Estimated by a model fitted to DFT

At the estimated HSE06 level, the first-neighbour pair formed by Lu occupying one In site and N substituting for O in bixbyite In2O3 [Ia-3] (remark: shallow levels aren't counted) shows a transition level above valence band (0/-1) of 2.04 eV.

At the estimated HSE06 level, a complex of a niobium atom occupying a hafnium site and a copper atom at an interstitial site in monoclinic HfO2 [P21/c] (remark: shallow levels aren't counted) shows a ε(+2/+1) above the valence band maximum of 3.43 eV.

According to estimated HSE06, Al on Ga's site next to interstitial Be in β-Ga2O3 (remark: shallow levels aren't counted) has an energy of the +2/0 transition above the valence band top of 4.08 eV.

According to ML-predicted HSE06, La on Zr's site next to a vacancy of Zr in m-ZrO2 has a E_B (neutral) of 1.32 eV.